Machine-learning estimates, not calculations

| Compound | Theory | Remark | Result |
|---|---|---|---|
| Os (10-11)/CaPdF6 (01-12) interface | ML-r2SCAN+rVV10 | this method failed a lab check: work of separation | interface separation energy 3.13 J m⁻² |
| hexagonal ZnS (10-10) [4H polytype]/Zr2N2S (0001) interface | ML-r2SCAN+rVV10 | - | interface separation energy 1.16 J m⁻² |
| YPt2 (110)/LaCuO3 (11-20) interface | ML-r2SCAN+rVV10 | - | interface separation energy 3.81 J m⁻² |
| Pm-3m LuMg(111) on R-3c Ga2O3(10-11) | ML-r2SCAN+rVV10 | this method failed a lab check: work of separation | interface separation energy 3.95 J m⁻² |
| TiAl (110)/MnF2 (100) interface | ML-r2SCAN+rVV10 | this method failed a lab check: work of separation | interface separation energy 1.54 J m⁻² |
| Cu2ZnSiS4 (010)/AgLaOS (001) interface | ML-r2SCAN+rVV10 | - | interface separation energy 0.72 J m⁻² |
| Cu2CdSnTe4 (001)/BaZrO3 (100) interface | ML-r2SCAN+rVV10 | - | interface separation energy 0.8 J m⁻² |
| YPt3 (110)/TiSi2 (001) (Cmcm) interface | ML-r2SCAN+rVV10 | - | interface separation energy 4.32 J m⁻² |
| P63/mmc NbSe2(0001) on Cmcm SrSn(010) | ML-r2SCAN+rVV10 | - | interface separation energy 1.24 J m⁻² |
| Li(110) on TaN-ended Ta2N(11−21) (ε-Fe2N structure) | ML-r2SCAN+rVV10 | this method has passed no lab check, and failed one on pairs that react | work of interfacial separation per unit area 2.24 J m⁻² |
| Si (110)/Gd2Sn2O7 (110) interface | ML-r2SCAN+rVV10 | - | interface separation energy 1.62 J m⁻² |
| V2GaC (10-10)/TiN (100) interface | ML-r2SCAN+rVV10 | - | interface separation energy 1.06 J m⁻² |
| ThRh3 (110)/ScB2 (11-20) interface | ML-r2SCAN+rVV10 | - | interface separation energy 5.07 J m⁻² |
| Cu2CdSiSe4 (010)/SrAs (10-10) interface | ML-r2SCAN+rVV10 | - | interface separation energy 0.92 J m⁻² |
| cubic GeTe (100)/Ba3P4 (110) interface | ML-r2SCAN+rVV10 | - | interface separation energy 0.64 J m⁻² |
| In4Se3 (010)/CdSnAs2 (100) interface | ML-r2SCAN+rVV10 | - | interface separation energy 0.24 J m⁻² |
| Cmcm NiB(010) on Pnnm NiSb2(010) | ML-r2SCAN+rVV10 | - | interface separation energy 1.51 J m⁻² |
| Ti (10-11)/Mo3Ga (111) interface | ML-r2SCAN+rVV10 | - | interface separation energy 5 J m⁻² |
| Fm-3m HfC(100) on Fm-3m NaCl(110) | ML-r2SCAN+rVV10 | this method failed a lab check: work of separation | interface separation energy 0.54 J m⁻² |
| Na3Sb (0001)/GeS (100) interface | ML-r2SCAN+rVV10 | - | interface separation energy 0.5 J m⁻² |
| P6/mmm YSi2(10-10) on Pm-3m ZrRh3(100) | ML-r2SCAN+rVV10 | - | interface separation energy 5.99 J m⁻² |
| Hf (0001)/cubic CdS (111)A interface | ML-r2SCAN+rVV10 | this method failed a lab check: work of separation | interface separation energy 2.86 J m⁻² |
| trigonal SiO2 (01-11)/MnF2 (100) interface | ML-r2SCAN+rVV10 | - | interface separation energy 0.93 J m⁻² |
| TiN (100)/Co2MnGe (100) interface | ML-r2SCAN+rVV10 | - | interface separation energy 3.16 J m⁻² |
| Pm-3m SrHg(110) on P63/mmc PtSn(10-10) | ML-r2SCAN+rVV10 | - | interface separation energy 1.94 J m⁻² |
| Ti2InN (0001)/Ta2N (0001) interface | ML-r2SCAN+rVV10 | - | interface separation energy 6.43 J m⁻² |
| I4/mcm Zr2Ni(101) on Pbca ZnSb(010) | ML-r2SCAN+rVV10 | this method failed a lab check: work of separation | interface separation energy 2.61 J m⁻² |
| P6/mmm TiB2(10-12) on Pnma AlO2H(100) | ML-r2SCAN+rVV10 | this method failed a lab check: work of separation | interface separation energy 1.01 J m⁻² |
| WC (11-20)/GaAsO4 (0001) interface | ML-r2SCAN+rVV10 | this method failed a lab check: work of separation | interface separation energy 2.23 J m⁻² |
| LaBi (100)/V2AlC (0001) interface | ML-r2SCAN+rVV10 | - | interface separation energy 2.3 J m⁻² |
| TiGa3 (001)/cubic ZnS (100) interface | ML-r2SCAN+rVV10 | this method failed a lab check: work of separation | interface separation energy 1.88 J m⁻² |
| Fm-3m Ca(110) on P63/mmc ZrNi3(10-10) | ML-r2SCAN+rVV10 | - | interface separation energy 2.56 J m⁻² |